Machine-learning estimates, not calculations

AgAlO2(10-10) [P63/mmc] on a CsAu(110) [Pm-3m] substrate by ML-predicted r2SCAN+rVV10 => work of separation 0.64 J/m²
ScPt(110) [Pm-3m] on a TaSi2(10-11) [P6422] substrate by ML-predicted r2SCAN+rVV10 => work of separation 3.16 J/m²
RuS2(100) [Pa-3] on a Co3O4(100) [Fd-3m] substrate by ML-predicted r2SCAN+rVV10 => work of separation 2.14 J/m²
Na3P(0001) [P63/mmc] on a C(111) [Fd-3m] substrate by ML-predicted r2SCAN+rVV10 => work of separation 1.33 J/m²
ZnSe(110) [F-43m] on a Sr3Ti2O7(001) [I4/mmm] substrate by ML-predicted r2SCAN+rVV10 => work of separation 0.63 J/m²
YAg(110) [Pm-3m] on a Th2N2Te(101) [I4/mmm] substrate by ML-predicted r2SCAN+rVV10 (remark: this method failed a lab check: work of separation) => work of separation 1.24 J/m²
W(110) [Im-3m] on a BeS(110) [F-43m] substrate by ML-predicted r2SCAN+rVV10 (remark: this method failed a lab check: work of separation) => work of separation 1.78 J/m²
HoHg(110) [Pm-3m] on a Nb5Si3(110) [I4/mcm] substrate by ML-predicted r2SCAN+rVV10 => work of separation 3.01 J/m²
Pt(100) [Fm-3m] on a CuAl2(211) [I4/mcm] substrate by ML-predicted r2SCAN+rVV10 => work of separation 5.08 J/m²
Pm-3m SrMg(100) on R-3m GaGeTe(0001) by ML-predicted r2SCAN+rVV10 (remark: this method failed a lab check: work of separation) => work of separation 1.14 J/m²
KSnAs(10-10) [P63mc] on a LaSeF(10-10) [P63/mmc] substrate by ML-predicted r2SCAN+rVV10 => work of separation 0.48 J/m²
Pt(111) [Fm-3m] on a BaCl2(100) [Pnma] substrate by ML-predicted r2SCAN+rVV10 (remark: this method failed a lab check: work of separation) => work of separation 0.73 J/m²